Calculated results with some random noise added

- Ge in Fd-3m, W in interstitial configuration with charge +1, diamond-cubic, unpaired electrons: 1: approximate r2SCAN (remark: The search reached its limit of time before it had tried every likely hop, so a lower path is likelier than usual; If the spin changes on the way, to 3 unpaired electrons, the barrier in r2SCAN in the smaller cell could be as low as 0.66 eV) diffusion barrier (in all three dimensions) 1 eV